Estimated by a model fitted to DFT

{"formula": "Ir(111) on Ti-ended CaTiO3(010) (orthorhombic perovskite structure)", "xc": "estimated r²SCAN+rVV10", "remark": "this method failed a lab check: a work of adhesion's change between two substrates", "ideal work of separation [J/m2]": 1.49}
{"formula": "Ba(110) on C(001) (diamond structure)", "xc": "estimated r²SCAN+rVV10", "remark": "this method failed its lab check", "ideal work of separation [J/m2]": 2.09}
{"formula": "cubic ZnSe (110) on a half-Heusler NbFeSb (110) substrate", "xc": "estimated r²SCAN+rVV10", "ideal work of separation [J/m2]": 1.95}
{"formula": "zinc-blende AlSb (110) on a cubic PbSe (111) substrate", "xc": "estimated r²SCAN+rVV10", "ideal work of separation [J/m2]": 0.36}
{"formula": "rutile IrO2 (101) on a β-BeO2H2 (001) substrate", "xc": "estimated r²SCAN+rVV10", "remark": "this method failed a lab check: work of separation", "ideal work of separation [J/m2]": 1.64}
{"formula": "TiN (001) on Pd-terminated delafossite-structured PdCoO2 (0001)", "xc": "estimated r²SCAN+rVV10", "remark": "this method has passed no lab check, and failed one on pairs that react", "ideal work of separation [J/m2]": 3.11}
{"formula": "Ia-3 Pr2O3(110) on Fd-3m Si(110)", "xc": "estimated r²SCAN+rVV10", "ideal work of separation [J/m2]": 2.03}
{"formula": "monoclinic SrGa4O7 (100) on a tetragonal Ba3In2O6 (001) substrate", "xc": "estimated r²SCAN+rVV10", "ideal work of separation [J/m2]": 1.58}
{"formula": "hexagonal HfB2 (10-11) on an orthorhombic BaPd (010) substrate", "xc": "estimated r²SCAN+rVV10", "ideal work of separation [J/m2]": 1.76}
{"formula": "bcc Ta (100) on a trigonal SiO2 (01-11) substrate", "xc": "estimated r²SCAN+rVV10", "remark": "this method failed a lab check: work of separation", "ideal work of separation [J/m2]": 2.77}
{"formula": "P213 PdGa(100) on Im-3m Nb(110)", "xc": "estimated r²SCAN+rVV10", "ideal work of separation [J/m2]": 3.32}
{"formula": "cubic YIr2 (111) on a cubic Ag2O (110) substrate", "xc": "estimated r²SCAN+rVV10", "remark": "this method failed a lab check: work of separation", "ideal work of separation [J/m2]": 3.9}
{"formula": "P21/c As2Se3(010) on I-42d AgInSe2(110)", "xc": "estimated r²SCAN+rVV10", "ideal work of separation [J/m2]": 0.31}
{"formula": "P63/mmc Zn(0001) on Pm-3m ThTe(111)", "xc": "estimated r²SCAN+rVV10", "ideal work of separation [J/m2]": 1.79}
{"formula": "Al3Sc (111) on rutile-structured ZnF2 (100)", "xc": "estimated r²SCAN+rVV10", "remark": "this method has passed no lab check, and failed one on pairs that react", "ideal work of separation [J/m2]": 1.17}
{"formula": "WC-type ZrTe (10-11) on an antiperovskite Sr3BiN (110) substrate", "xc": "estimated r²SCAN+rVV10", "remark": "this method failed a lab check: work of separation", "ideal work of separation [J/m2]": 0.92}
{"formula": "rock-salt InTe (110) on an orthorhombic FeP2 (101) substrate", "xc": "estimated r²SCAN+rVV10", "remark": "this method failed a lab check: work of separation", "ideal work of separation [J/m2]": 1.2}
{"formula": "Pnma PtSi(100) on P-6m2 MoP(0001)", "xc": "estimated r²SCAN+rVV10", "ideal work of separation [J/m2]": 4.27}
{"formula": "cubic Nb3Pt (100) on a body-centered tetragonal In (101) substrate", "xc": "estimated r²SCAN+rVV10", "ideal work of separation [J/m2]": 2.78}
{"formula": "tetragonal TiAl3 (101) on a cubic LiBr (100) substrate", "xc": "estimated r²SCAN+rVV10", "remark": "this method failed a lab check: work of separation", "ideal work of separation [J/m2]": 0.35}
{"formula": "Ti (0001) on rutile-structured SnO2 (100)", "xc": "estimated r²SCAN+rVV10", "remark": "this method failed a lab check: a work of adhesion's change between two substrates", "ideal work of separation [J/m2]": 6.44}
{"formula": "Sc (0001) on N-terminated TaN (0001) (tungsten carbide type)", "xc": "estimated r²SCAN+rVV10", "remark": "this method has passed no lab check, and failed one on pairs that react", "ideal work of separation [J/m2]": 7.25}
{"formula": "MAX-phase Ti2GaN (10-10) on a bcc Li (110) substrate", "xc": "estimated r²SCAN+rVV10", "ideal work of separation [J/m2]": 1.41}
{"formula": "orthorhombic Nb2C (100) on an orthorhombic FeAl6 (001) substrate", "xc": "estimated r²SCAN+rVV10", "ideal work of separation [J/m2]": 4.28}
{"formula": "orthorhombic CaAg (010) on a hexagonal CdS (10-10) substrate", "xc": "estimated r²SCAN+rVV10", "remark": "this method failed a lab check: work of separation", "ideal work of separation [J/m2]": 1.44}
{"formula": "orthorhombic MgGeN2 (100) on a cubic C (111) substrate", "xc": "estimated r²SCAN+rVV10", "ideal work of separation [J/m2]": 3.53}
{"formula": "trigonal Ta2C (01-11) on a hexagonal Ti5Si3 (10-11) substrate", "xc": "estimated r²SCAN+rVV10", "ideal work of separation [J/m2]": 3.79}
{"formula": "P213 PdGa(110) on Pm-3m YB6(110)", "xc": "estimated r²SCAN+rVV10", "ideal work of separation [J/m2]": 2.29}
{"formula": "cubic LaSn3 (110) on a tetragonal TaO2 (100) substrate", "xc": "estimated r²SCAN+rVV10", "ideal work of separation [J/m2]": 1.07}
{"formula": "I4/mcm Fe2B(101) on Pnma NiGe(001)", "xc": "estimated r²SCAN+rVV10", "ideal work of separation [J/m2]": 3.29}
{"formula": "La(111) on Ti-ended PbTiO3(100) (tetragonal perovskite structure)", "xc": "estimated r²SCAN+rVV10", "remark": "this method failed a lab check: a work of adhesion's change between two substrates", "ideal work of separation [J/m2]": 2.4}
{"formula": "trigonal La2O2S (01-11) on a hexagonal AlN (10-10) substrate", "xc": "estimated r²SCAN+rVV10", "ideal work of separation [J/m2]": 1.47}